Estimated by a model fitted to DFT

Compound	Space group	System	Functional	Remark	Result
C-type scandium sesquioxide	-	hydrogen at an interstitial site complexed with nickel at an interstitial site	ML-predicted HSE06	-	pair binding energy ((Hᵢ–Niᵢ)⁻ from Hᵢ⁻ + Niᵢ⁰, > 0 is attractive) 0.36 eV
bixbyite diindium trioxide	#206	fluorine at an interstitial site complexed with iron at an interstitial site	ML-predicted HSE06	-	pair binding energy ((Fᵢ–Feᵢ)⁰ from Fᵢ⁻ + Feᵢ⁺, > 0 is attractive) 0.64 eV
LaAlO3	R-3c	S migration by the interstitial mechanism, rhombohedral, charge +2	ML-estimated HSE06	-	migration barrier 1.77 eV
zinc-blende gallium monoarsenide	-	oxygen-on-arsenic substitution complexed with a titanium-on-gallium substitution	ML-HSE06	-	pair binding energy (neutral defects, > 0 is attractive) 0.94 eV
sphalerite zinc monoselenide	-	fluorine-on-selenium substitution complexed with an oxygen-on-selenium substitution	estimated HSE06	-	pair binding energy (neutral defects, > 0 is attractive) 0.24 eV
hcp elemental ruthenium	#194	ruthenium-vacancy-assisted migration of ruthenium-site boron	ML-estimated r2SCAN	-	migration barrier 1.56 eV
monoclinic hafnium(IV) oxide	-	lanthanum-on-hafnium substitution complexed with a silicon-on-oxygen substitution	ML-HSE06	shallow levels aren't counted	(2−/3−) triple acceptor level above the valence band 3.97 eV
zinc-blende indium monophosphide	#216	molybdenum hopping between interstitial positions, +1 charge state	ML-predicted r2SCAN	-	migration barrier 1.1 eV
wurtzite GaN	P63mc	Y on Ga's site next to interstitial C	ML-predicted HSE06	-	pair binding energy (neutral defects, > 0 is attractive) 0.39 eV
diamond cubic elemental silicon	-	gold at a substitutional site complexed with beryllium at an interstitial site	ML-estimated HSE06	-	pair binding energy (neutral defects, > 0 is attractive) 1.34 eV
rutile germanium(IV) oxide	#136	oxygen-vacancy-assisted migration of oxygen-site sulfur, neutral	ML-estimated HSE06	-	migration barrier 3.81 eV
2H-MoS2	P63/mmc	Nb on Mo's site next to Ti on Mo's site	estimated HSE06	-	pair binding energy ((Nb(Mo)–Ti(Mo))³⁻ from Nb(Mo)⁻ + Ti(Mo)²⁻, > 0 is attractive) -1.02 eV
β-trisilicon tetranitride	-	scandium-on-silicon substitution complexed with antisite silicon on the nitrogen sublattice	ML-predicted HSE06	-	pair binding energy ((Sc(Si)–Si(N))⁺ from Sc(Si)⁰ + Si(N)⁺, > 0 is attractive) 2.1 eV
zinc-blende aluminium arsenide	-	fluorine-on-arsenic substitution complexed with a nitrogen-on-arsenic substitution	ML-predicted HSE06	-	pair binding energy ((F(As)–N(As))⁰ from F(As)⁰ + N(As)⁰, > 0 is attractive) 0.42 eV
zircon-type ZrSiO₄	#141	zinc hopping between interstitial positions, neutral	ML-predicted HSE06	-	migration barrier 0.38 eV
corundum aluminum(III) oxide	#167	aluminum-vacancy-assisted migration of aluminum-site carbon, -2 charge state	ML-estimated r2SCAN	-	migration barrier 2.58 eV